# Surrogate-model predictions for possibly hypothetical materials (not first-principles results)

According to ML-r2SCAN with hybrid band edges, amorphous Mg0.6Zr0.4O1.4 on monolayer MoS2 (remark: a learned potential made the glass; this method failed a lab check) has a CBO (Mg0.6Zr0.4O1.4 − MoS2) of 2.9 eV.